Estimates, from a fitted model

For each compound: ML-estimated band gap E_g [eV]; ML-estimated thermal conductivity [W/(m K)]; ML-estimated volume per atom [Å³/atom]; ML-estimated Debye temperature [kelvin]
NaCl0.2F0.8 is 9.22, 7.1, 14.85, 420
TbSr2SbO6 (space group R-3, rhombohedral) is 4.05, 2.59, 14.22, 450
PbRb2Br3Cl3 is 2.35, 0.486, 32.3, 130
KLaGe0.92Sn0.08S4 is 3.26, 1.13, 26.4, 220
In2Na2GeO6 (space group Cc, monoclinic) is 3.61, 3.84, 13.84, 360
BaAg2Mn0.05Ge0.95Se4 is 1.54, 0.51, 26.4, 170
LaDy3Se0.24O5.76 is 4.32, 2.66, 15.61, 370
Mn12Eu3K4S23 is 0.91, 1.48, 21.6, 270